Source of all values: a machine-learned model estimating the named method's output, not calculations or measurements. Some random noise has been added.

Density functional theory with ML-HSE06 puts the defect-defect binding energy for zinc-blende ZnSe containing an extra Ta atom between lattice sites and one Co atom in place of a host Zn atom as nearest neighbours (remark: all defects neutral) at about 2.65 eV.
The value we adopt for the ML-HSE06 binding energy of one Ga atom in place of a host Si atom paired with vanadium at an interstitial site at nearest-neighbour distance in SiO2 (remark: all defects neutral) is 6.5 eV.
The ML-HSE06 binding energy (energy released when two neutral defects form a neutral pair) for Au at an interstitial site with the V_O defect as its nearest neighbour in SrTiO3 (I4/mcm) is 4.8 eV.
Note that the ML-HSE06 defect-defect binding energy for a pair of adjacent defects in monoclinic HfO2 comprising Se substituting for O and Zr at an interstitial site (remark: all defects neutral) is about 0.28 eV.
What does ML-HSE06 give for the defect-pair binding energy (all species neutral, positive for attraction) of Cl occupying one P site with Ti at an interstitial site as its nearest neighbour in InP (F-43m)? 0.1 eV.
